Machine-learning estimates, not calculations

Compound  Space group  Case  Functional  Result
4H-SiC  -  Ge on Si's site next to interstitial H  estimated HSE06  binding energy (positive if they attract) (Fermi level at the valence band's top) 0.14 eV
wurtzite AlN  -  complex of Be on the Al site and a Co_i interstitial  ML-estimated HSE06  binding energy of the complex formed via Be_Al(-1) + Co_i(+2) → Be_Al–Co_i(+1) 2.03 eV
wurtzite ZnO  P63mc  interstitial Cr in the first coordination shell of the Zn vacancy  ML-estimated HSE06  binding energy (positive if they attract) (v_Zn(-1) + Cr_i(+2) → v_Zn–Cr_i(+1)) 4.41 eV
zinc-blende BAs  -  Se occupying one As site next to substitutional P on the As site  ML-predicted HSE06  Fermi-level-dependent binding energy at the valence band's top -0.01 eV
rutile GeO2  -  complex of zinc on the germanium site and an extra, interstitial lithium atom  estimated HSE06  binding energy (attraction positive) for Zn_Ge(-1) + Li_i(+1) → Zn_Ge–Li_i(0) 0.89 eV
HfZrO4  Pc  iron interstitial next to a sodium atom at an interstitial site, an ordered alloy  surrogate HSE06  binding energy with the Fermi level at mid-gap -0.08 eV
alpha-Al2O3  R-3c  complex of a Be atom occupying an Al site and Sn at an Al site  surrogate HSE06  neutral complex dissociation energy 5.53 eV
anatase TiO2  I41/amd  N_O substitutional defect in the first coordination shell of C at a site normally held by Ti  surrogate HSE06  pair binding energy at total charge +7 2.36 eV